Within ML-r2SCAN, BiTaO4 (P-1) is found to have an εs of 53. CsPrCrWO₈ (Pccm) was studied in ML-r2SCAN, where its εs equals 9. Within ML-r2SCAN, GaTa₃(AsO₄)₆ (P4̄m2) is found to have an εs of 11. ordered Mg₀.₁₂₅Cd₀.₈₇₅Se (P6₃mc) was studied in ML-r2SCANh, where its εs equals 9. Within ML-r2SCAN+rVV10, La₃MgAlS₇ (P6₃) is found to have an εs of 16. Zn₃PBr₂Cl (Pm) was studied in ML-HSEsol, where its εs equals 8. SrLa₃Y₃HfO₁₂ (Cc) was studied in ML-r2SCAN, where its εs equals 26. Within ML-r2SCAN, B₅C₂ (C2) is found to have an εs of 9. Within ML-r2SCAN+U, with HSE06's ε∞, Ni₂MnV₃(PO₄)₆ (P1) is found to have an εs of 11. Within ML-r2SCAN, wurtzite-stannite Ag₂ZnSnS₄ is found to have an εs of 9. Within ML-r2SCAN and r2SCAN+rVV10, Cd₂GaSiAgS₆ (Cc) is found to have an εs of 9. ordered Mg₀.₂₅Zn₀.₇₅Se (Pmn2₁) was studied in ML-HSEsol, where its εs equals 8. portlandite (Ca(OH)₂) was studied in ML-r2SCAN and r2SCAN+rVV10, where its εs equals 8. Ba2CuCaO4 (P4/mmm) was studied in ML-r2SCAN, where its εs equals 18. Sr₂Sn (Pnma) was studied in ML-r2SCAN, where its εs equals 23. Within ML-r2SCAN, CaSnBi₂S₄O₉ (I4mm) is found to have an εs of 36. Within ML-r2SCAN and r2SCAN+rVV10, SnSiS₃ (P2₁/c) is found to have an εs of 19. PtIn₂GeS₅ (P1̄) was studied in ML-r2SCAN and r2SCAN+rVV10, where its εs equals 15. Within ML-r2SCAN+rVV10, Pb4ZnSeO4 (P3m1) is found to have an εs of 20. Cs₂HgS₂ (Cccm) was studied in ML-r2SCAN and r2SCAN+rVV10, where its εs equals 7. ScAsO₄ (Pnma) was studied in ML-r2SCAN+U and HSE06, where its εs equals 11. Within ML-PBEsol+U, CaV3O8 (P21/m) is found to have an εs of 16. Within ML-HSE06, Ca₂Ba₂(SiN₂)N₂ (Pnma) is found to have an εs of 20. Within ML-r2SCANh, BeMgAs₄ (F222) is found to have an εs of 12.